# Predictions of a model fitted to DFT for known or invented materials (not simulated directly)

Calculations on BaMg2CdS4 (No. 63) with ML-r²SCAN yield an electron mass (along c) of 0.65 m_e.
Calculations on AcAl4AgO7 (No. 162) with ML-r²SCAN yield an electron mass (along c) of 0.60 m_e.
Calculations on Au4I3F (Cmm2) with ML-r2SCAN+rVV10 yield an electron mass (along c) of 0.65 m_e.
Calculations on Mg3Ta2O8 (No. 64) with ML-r²SCAN yield an electron mass (along c) of 0.49 m_e.
With ML-r2SCAN+U, we obtain for K2TlSnF7 (No. 46) an electron mass (along c) of 1.45 m_e.
With ML-r2SCAN+rVV10, we obtain for Ca4MgSe5 (R-3m) an electron mass (along c) of 0.51 m_e.
With ML-r²SCAN, we obtain for Na2Cd(CO3)2 (R-3) an electron mass (along c) of 1.40 m_e.
Calculations on LiUI6Br10 (No. 186) with ML-r2SCAN+rVV10 yield an electron mass (along c) of 8.5 m_e.
With ML-r²SCAN, we obtain for AlSn4AsPb3O18 (No. 163) an electron mass (along c) of 0.208 m_e.
Calculations on K2La2Te3S (No. 156) with ML-r2SCAN+rVV10 yield an electron mass (along c) of 1.10 m_e.
With ML-r²SCAN, we obtain for Bi4TaS8Cl (P-1) an electron mass (along c) of 1.04 m_e.
Calculations on RbInVBr6 (P-31c) with ML-r2SCAN+U+rVV10 yield an electron mass (along c) of 1.58 m_e.
Calculations on K2TiCu2Te2Rh2O16 (No. 149) with ML-r²SCAN yield an electron mass (along c) of 26.9 m_e.
With ML-r2SCAN+rVV10, we obtain for NaAlSn2Br6 (No. 1) an electron mass (along c) of 1.03 m_e.
With ML-r2SCAN+rVV10, we obtain for NaInP2Se6 (Fdd2) an electron mass (along c) of 0.50 m_e.
Calculations on Rb2CuF5 (P4/mmm) with ML-r²SCAN yield an electron mass (along c) of 1.15 m_e.